# Output of a DFT surrogate for possibly hypothetical materials (not simulated directly)

ML-r2SCAN+rVV10 run on K3SbO4 [P-1] finished: hole effective mass = 14.5 mₑ
ML-r2SCAN+rVV10 run on Mo2O5(TeO3) [P-1] finished: hole effective mass = 2.32 mₑ
ML-r2SCAN+U run on Ra2UZrO6 [P-42m] finished: hole effective mass = 8.0 mₑ
ML-r2SCAN+rVV10 run on Cs16H8Cl7O8F [P-1] finished: hole effective mass = 25.6 mₑ
ML-r2SCAN+rVV10 run on Ge3H6AgClN4 [Pnma] finished: hole effective mass = 1.87 mₑ
ML-DFT (r2SCAN) run on Na5Hf2F13 [C2/m] finished: hole effective mass = 13.6 mₑ
ML-DFT (r2SCAN) run on RbNaLiTlF6 [P2_1] finished: hole effective mass = 14.1 mₑ
ML-r2SCAN+rVV10 run on ordered KI0.375Br0.625 [R-3m] finished: hole effective mass = 2.68 mₑ
ML-r2SCAN+rVV10 run on C12H12O2Te2 [P-1] finished: hole effective mass = 2.76 mₑ
ML-DFT (r2SCAN) run on Li4Be2SiGe2Se6S4 [P-1] finished: hole effective mass = 1.43 mₑ
ML-r2SCAN+rVV10 run on Cs2MgSiS4 [Fddd] finished: hole effective mass = 2.67 mₑ
ML-HSE06 with spin-orbit coupling where it matters, averaged at 300 K, over all directions run on Al3GaTe6 [Cm] finished: average effective mass of holes with the HSE06 hybrid functional = 0.64 mₑ
ML-r2SCAN+rVV10 run on Ba2HgAs2 [C2/c] finished: hole effective mass = 0.57 mₑ
ML-r2SCAN, averaged at 300 K, over all directions run on LaAgSb2O5 [P4/mbm] finished: average effective mass of holes = 1.47 mₑ
ML-r2SCAN+rVV10 run on CoGeTe3 [R-3] finished: hole effective mass = 0.72 mₑ
ML-r2SCAN+rVV10 run on BaIn4Se7 [Cc] finished: hole effective mass = 1.29 mₑ
ML-r2SCAN+rVV10 run on Cs2InBTe5 [Pc] finished: hole effective mass = 1.53 mₑ
ML-DFT (r2SCAN) run on Al4Ga4Sb3AsN4 [C222] finished: hole effective mass = 0.38 mₑ
ML-r2SCAN+rVV10 run on Pb7H11KO9S [C2/c] finished: hole effective mass = 4.8 mₑ
ML-r2SCAN+rVV10 run on Sr11InP9 [Iba2] finished: hole effective mass = 0.86 mₑ
ML-r2SCAN+rVV10 run on P2H14C13SO6 [P-1] finished: hole effective mass = 8.9 mₑ
ML-r2SCAN+rVV10 run on Se15H9TeO4 [P-1] finished: hole effective mass = 4.0 mₑ
ML-DFT (r2SCAN) run on CsK2F3 [Immm] finished: hole effective mass = 3.3 mₑ
ML-DFT (r2SCAN) run on Ra2RuF8 [C2/m] finished: hole effective mass = 34 mₑ